Estimates, from a fitted model

Columns: ML-estimated band gap [electronvolts]; ML-estimated Debye temperature θ_D [K]; ML-estimated electronic permittivity; ML-estimated melting temperature [K]
Ca3.1Nd0.9Bi3: 0.24 200 13.6 1629
BaFeSO: 1.2 280 5.2 1670
Ca₂AlClO₃ (P4/nmm): 6.1 550 3.31 1836
InAgCr2Se0.32O7.68: 1.9 290 4.72 1017
Co2VInO6: 1.8 430 4.47 1518
B₂PdO₃F₂: 2.7 480 2.97 1017
Rb₂SnBr₅.₂I₀.₈: 2.2 120 3.42 758
Cs₂NaLuF₆: 9.8 250 2.16 1204
Cs₀.₉₅Rb₀.₀₅VO₃ (Pbcm): 3.1 220 3.11 943
Li₂Ga₂SiSe₆: 3.1 250 5.6 1064
Sn₁.₆₇Co₀.₃₃CuS₄: 0.9 290 9.5 1058
Sm2MnGe2S6O: 2.3 280 6.0 1345
Zr₀.₀₅Ti₀.₉₅Se₂: 0.07 230 15.1 1401
CsFeP₄O₁₂: 3.1 410 2.77 1091
LaNa₀.₂₅S₁.₇₅: 2.6 280 6.5 1805
Tl₂Hg₃I₈: 2.4 89 5.5 533